Formula	Theory	Smallest cross-interface atomic separation [angstrom]
Cs2PtC2(10-10) (P-3m1) covered by FePt(001) (P4/mmm)	ML-r2SCAN+rVV10	3.44
Ga2O3(100) (C2/m) covered by LaOS(201) (Cmce)	ML-r2SCAN+rVV10	1.91
MoO2(101) (P42/mnm) covered by Ti2AlC(0001) (P63/mmc), lattice match 3	ML-r2SCAN+rVV10	1.96
Ni3Sn4(001) (C2/m) covered by InGaAs2(112) (P-4m2) [zincblende (110)], lattice match 2	ML-r2SCAN+rVV10	2.31